Estimates, from a fitted model

Columns: ML-estimated Vickers hardness [GPa]; ML-estimated melting point T_m [K]
OSiTi2 = 7.7 1944
V2RuPdSb0.4Al1.6 (I-42d) = 7.2 1563
praseodymium tantalum boride (PrTaB4) = 20 2681
vanadium carbide (V3C2) = 20 2497
YbZn6 = 3.8 1020
intermetallic Zr3.45Sn0.55 = 4.0 1861
Mn2.66Rh5B1.68Si0.32 (P4/mbm, #127) = 6.8 1695
intermetallic Co0.8Fe0.2Sn = 6.8 1189
titanium tungsten carbide (TiW5C6) = 29 3090
GeIrMnNi (Fm-3m, #225) = 4.3 1419
B12Li = 37 2029
yttrium niobium boride (YNbB4) = 21 2849
intermetallic BiAu5 = 1.6 930
potassium auride (KAu) = 0.51 895
hafnium niobium carbide (Hf2Nb2C3) = 13 3032
intermetallic Zr2.25Nb0.75Sn0.9 = 6.0 1937